formula; symmetry; theory; heat of formation [eV atom⁻¹]
CsRb2ThBr8; Fmm2; ML-r2SCAN+rVV10; -1.85